Machine-learning estimates, not calculations

We ran ML-predicted r²SCAN+rVV10 on Im-3m Mo(100) on P4/mmm TaRu(110) and found that its work of separation is 5.31 J/m².

We ran ML-predicted r²SCAN+rVV10 on the cubic Au (100)/orthorhombic LaOS (110) interface (remark: this method failed a lab check: work of separation) and found that its work of separation is 0.95 J/m².

We ran ML-predicted r²SCAN+rVV10 on the hexagonal Ta₂AlC (0001)/cubic C (111) interface (remark: this method failed a lab check: work of separation) and found that its work of separation is 6.42 J/m².

When Zn (0001) bonded to Re-ended ReB₂ (0001) is calculated with ML-predicted r²SCAN+rVV10 (remark: this method has passed no lab check, and failed one on pairs that react), the work of separation is 3.09 J/m².

We ran ML-predicted r²SCAN+rVV10 on the orthorhombic K₂PtS₂ (001)/cubic LiI (110) interface and found that its work of separation is 0.25 J/m².

We ran ML-predicted r²SCAN+rVV10 on the tetragonal WSi₂ (001)/trigonal HfS₂ (0001) interface (remark: this method failed a lab check: work of separation) and found that its work of separation is 0.76 J/m².

When the orthorhombic Hf₃AlN (001)/trigonal MgI₂ (0001) interface is calculated with ML-predicted r²SCAN+rVV10 (remark: this method failed a lab check: work of separation), the work of separation is 0.46 J/m².

When Fm-3m Al(111) on I-42d CuAlTe2(110) is calculated with ML-predicted r²SCAN+rVV10 (remark: this method failed a lab check: work of separation), the work of separation is 0.74 J/m².

We ran ML-predicted r²SCAN+rVV10 on the monoclinic TaSb₂ (201̄)/tetragonal MnIr (110) interface and found that its work of separation is 2.79 J/m².

When the cubic AuZn (111)/hexagonal Ti₃Al (101̄0) interface is calculated with ML-predicted r²SCAN+rVV10, the work of separation is 3.42 J/m².

We ran ML-predicted r²SCAN+rVV10 on the hexagonal ZrNi₃ (101̄1)/orthorhombic Mo₂C (010) interface and found that its work of separation is 4.85 J/m².

We ran ML-predicted r²SCAN+rVV10 on Fm-3m NbC(100) on Im-3m Li(110) and found that its work of separation is 1.75 J/m².

We ran ML-predicted r²SCAN+rVV10 on P4132 Nb3Al2C(100) on Fm-3m CaO(100) (remark: this method failed a lab check: work of separation) and found that its work of separation is 1.41 J/m².

When the tetragonal Cr₅B₃ (001)/cubic Cu (100) interface is calculated with ML-predicted r²SCAN+rVV10, the work of separation is 4.11 J/m².

We ran ML-predicted r²SCAN+rVV10 on Pm-3m ScPt(110) on Pm-3m ScPd3(100) and found that its work of separation is 3.3 J/m².

We ran ML-predicted r²SCAN+rVV10 on Pna21 BiInO3(100) on P41212 MgAs4(100) and found that its work of separation is 0.94 J/m².

We ran ML-predicted r²SCAN+rVV10 on the tetragonal In (110)/orthorhombic NbB (111) interface and found that its work of separation is 2.45 J/m².

We ran ML-predicted r²SCAN+rVV10 on Pm-3m ZrIr3(111) on Cmcm Al2TiO5(010) (remark: this method failed a lab check: work of separation) and found that its work of separation is 1.53 J/m².

We ran ML-predicted r²SCAN+rVV10 on R-3c Cr2O3(0001) on P-3m1 CaCd2P2(0001) and found that its work of separation is 1.33 J/m².

When the hexagonal Ta₃AlC₂ (0001)/hexagonal Mg (0001) interface is calculated with ML-predicted r²SCAN+rVV10, the work of separation is 3.32 J/m².

When P63/mmc Ti(0001) on P63/mmc BaAgP(10-10) is calculated with ML-predicted r²SCAN+rVV10 (remark: this method failed a lab check: work of separation), the work of separation is 1.72 J/m².

When the orthorhombic HfSi (001)/orthorhombic Sr₂SnS₄ (010) interface is calculated with ML-predicted r²SCAN+rVV10 (remark: this method failed a lab check: work of separation), the work of separation is 1.05 J/m².

When Fm-3m HfN(100) on Fm-3m CdF2(110) is calculated with ML-predicted r²SCAN+rVV10 (remark: this method failed a lab check: work of separation), the work of separation is 2.53 J/m².

When Ti (0001) bonded to V₂C (110) is calculated with ML-predicted r²SCAN+rVV10 (remark: this method has passed no lab check, and failed one on pairs that react), the work of separation is 4.89 J/m².

We ran ML-predicted r²SCAN+rVV10 on Pmmn Cu3Al(100) on P63/mmc Zr(10-10) and found that its work of separation is 3.43 J/m².

We ran ML-predicted r²SCAN+rVV10 on the cubic NdCd (111)/cubic LaMg (111) interface and found that its work of separation is 2.23 J/m².

When Fm-3m Fe3Si(111) on C2/m MnPS3(001) is calculated with ML-predicted r²SCAN+rVV10 (remark: this method failed a lab check: work of separation), the work of separation is 1.65 J/m².

When the cubic TiN (100)/rhombohedral MoB₂ (011̄2) interface is calculated with ML-predicted r²SCAN+rVV10, the work of separation is 2.75 J/m².

We ran ML-predicted r²SCAN+rVV10 on the tetragonal TaAs (101)/cubic Mo₃Ge (111) interface and found that its work of separation is 3.86 J/m².

We ran ML-predicted r²SCAN+rVV10 on Pt(001) on LaGaO3(100) (orthorhombic perovskite structure) (remark: this method failed a lab check: a work of adhesion's change between two substrates) and found that its work of separation is 1.8 J/m².

When P4/mmm MnPt(101) on I4/mcm Hf2Si(001) is calculated with ML-predicted r²SCAN+rVV10, the work of separation is 3.88 J/m².

We ran ML-predicted r²SCAN+rVV10 on the cubic Ag (111)/cubic RuAl (110) interface and found that its work of separation is 2.71 J/m².